Estimated by a model fitted to DFT

At the ML-estimated r2SCAN+rVV10 level, PrHg(110) on top of TiGa3(112) shows an ideal work of separation (W_sep) of 2.1 J/m².

According to ML-estimated r2SCAN+rVV10, the Ti(0001)–VC(110) interface (remark: this method has passed no lab check, and failed one on pairs that react) has a separation work of 5.9 J/m².

According to ML-estimated r2SCAN+rVV10, NbGe2(0001) on top of Bi2Te3(0001) (remark: this method failed a lab check: work of separation) has an ideal work of separation (W_sep) of 0.9 J/m².

According to ML-estimated r2SCAN+rVV10, Sr(001) on BiOCl(001) (matlockite structure) (remark: this method failed a lab check: a work of adhesion's change between two substrates) has a separation work of 0.8 J/m².

According to ML-estimated r2SCAN+rVV10, Co2FeGa(100) on top of Cr(110) has an ideal work of separation (W_sep) of 4 J/m².

According to ML-estimated r2SCAN+rVV10, LaNbO4(22-1) on top of ZnWO4(110) has an ideal work of separation (W_sep) of 1.2 J/m².

According to ML-estimated r2SCAN+rVV10, R-3m PtCoO2(0001) on Fddd TiSi2(111) has an ideal work of separation (W_sep) of 5.4 J/m².

At the ML-estimated r2SCAN+rVV10 level, Ta(110) on top of Sr3V2O8(01-12) (remark: this method failed a lab check: work of separation) shows an ideal work of separation (W_sep) of 1.4 J/m².